| Crystal | Symmetry | System | Method | Ionization energy [eV] |
|---|---|---|---|---|
| (10-13)-oriented Tl2OsF6 surface | P-3m1, #164 | from the bulk band edges | ML-r2SCAN | 5.67 |
| (110)-oriented In2SiSe surface | I-42d, #122 | from the bulk band edges | ML-r2SCAN | 5.17 |